formula  method  remark  DC dielectric constant
melt-quenched amorphous B₄₂H₄₂N₁₆ (mass density 1.966 g cm⁻³)  ML-DFT-r2SCAN  a learned potential made the glass  6.61
melt-quenched amorphous 47.1In₂O₃-35.3ZnO-17.6GeO₂ (mol%)  ML-DFT-r2SCAN  a learned potential made the glass  14.7
melt-quenched amorphous Si₂₀Ge₉Se₅₉S₁₂  ML-DFT-r2SCAN  a learned potential made the glass  6.02
melt-quenched amorphous 80.9GeO₂-7.1Al₂O₃-9.8TiO₂-2.2Bi₂O₃ (mol%)  ML-DFT-r2SCAN  a learned potential made the glass  7.04
melt-quenched amorphous 32.3In₂O₃-49.6ZnO-18Ga₂O₃ (mol%)  ML-DFT-r2SCAN  a learned potential made the glass  14.2
melt-quenched amorphous Si₀.₅₈Ga₀.₁₈Al₀.₁₅B₀.₀₉O₁.₃₀₂N₀.₃₂₅  ML-DFT-r2SCAN  a learned potential made the glass  6.11
melt-quenched amorphous 68.4HfO₂-17.1Al₂O₃-14.5Li₂O (mol%)  ML-DFT-r2SCAN  a learned potential made the glass  14.7
melt-quenched amorphous 92.3La₂O₃-7.7SiO₂ (mol%)  ML-DFT-r2SCAN  a learned potential made the glass  26.2